Sr$_2$Cu$_3$AgSb$_4$ (P-4m2, tetragonal) by ML-r2SCAN → sunlight absorbed by an opaque piece 48.3 %
USeCl6 (R-3) by ML-r2SCAN+U → electron density of states mass 11.6 m_e
InCuO2H (P21/m) by ML-r2SCAN+rVV10 shifted to the HSE06 gap → Abbe number 14.5
SbO(AsO4) (P212121), F on O's site, in the growth that favours it most by ML-r2SCAN with HSE06 band edges (remark: further charges may be stable) → formation energy with Fermi level at valence band top (charge 0) 1.40 eV
MgIr5Al4 (P4/mmm) by ML-r2SCAN → plasmonic quality −ε1/ε2 at 633 nm 0.03
AgGaCr$_4$Se$_8$ (F-43m, cubic) by ML-r2SCAN → isochoric specific heat at 298 K 0.322 J/(g K)
Cu$_2$HgGeOS$_3$ (Cm, monoclinic) by ML-r2SCAN → vibrational free energy (200 K) 14.9 meV/atom
NaTa$_2$TlW$_2$O$_{12}$ (Ima2, orthorhombic) by ML-HSE06 → reflectance below the gap 0.129
Mg6Zr7 (R-3m) by ML-r2SCAN → universal anisotropy index 0.40
BaAg$_3$Ga (Fmm2, orthorhombic) by ML-r2SCAN → interband ε2 (1.25 eV) 30.5
LiV$_2$WS$_6$ (P6$_3$22, hexagonal) by ML-r2SCAN → Poisson ratio 0.205
potassium bromate (R3m, rhombohedral) by ML-r2SCAN → electron mass (in the ab plane) 0.79 m_e